Values estimated by a neural network for materials that may not exist (not first-principles results)

With ML-r2SCAN meta-GGA, we obtain for Y3GaO6 [Cmc21] (remark: without LO-TO splitting) a top zone-centre optical mode of 673 cm-1.
Calculations on tetragonal LaZr3F15 [P422] with ML-r2SCAN meta-GGA (remark: without LO-TO splitting) yield a top zone-centre optical mode of 641 cm-1.
With ML-r2SCAN meta-GGA, we obtain for monoclinic Ba2SrNb6O18 [C2/m] (remark: without LO-TO splitting) a top zone-centre optical mode of 896 cm-1.
Calculations on rhombohedral Sc(HTeO2)3 [R-3c] with ML-r2SCAN+rVV10 (remark: without LO-TO splitting) yield a top zone-centre optical mode of 2870 cm-1.